SrScGaO5 (C2/c)
functional: ML-DFT-r2SCAN
remark: without LO-TO splitting
highest-frequency Γ mode without LO–TO splitting: 876 1/cm

La2CuZrO6 (P2_1/m), at 300 K
functional: ML-DFT-r2SCAN
monoisotopic lattice thermal conductivity: 3.0 W m-1 K-1

C5H10N2S5 (P-1)
functional: ML-r²SCAN+rVV10
ΔEf: -0.1 eV/atom

C7H6O4 (P-1), Al on H's site
functional: ML-r²SCAN with HSE06 band edges
remark: further charges may be stable
(0/-) thermodynamic transition level above the valence band edge: 3.0 eV

RhTaO4 (Pna2_1), tantalum self-interstitial
functional: ML-DFT-HSE06
remark: further charges may be stable
(+/0) thermodynamic transition level above the valence band edge: 2.2 eV

NiZnPtO4 (Imma), at 300 K
functional: ML-DFT-r2SCAN
monoisotopic lattice thermal conductivity: 36 W m-1 K-1

a-HfZrOxNy (Hf:Zr = 85:15, O:N = 93:7)
functional: ML-DFT-r2SCAN
remark: a learned potential made the glass
εs: 21

amorphous P11Sb21Te44Se24
functional: ML-r²SCAN+rVV10
remark: a learned potential made the glass
ρ: 5.3 g/cm³

SrCa3Ta2Ag6O12 (P-1)
functional: ML-DFT-r2SCAN
effective mass of holes: 2.3 m₀

HfGeTe6 (C2/m), hafnium vacancy, in the growth that favours it most
functional: ML-r²SCAN+rVV10 with HSE06 band edges
remark: further charges may be stable
formation energy with the Fermi level at midgap: 1.3 eV

CrMn3Ga2C2 (P3m1)
functional: ML-DFT-r2SCAN
B0: 145 GPa

YMoO4Br (P-1), (100) surface, from the bulk band edges
functional: ML-DFT-r2SCAN
valence band maximum below the vacuum level: 7.8 eV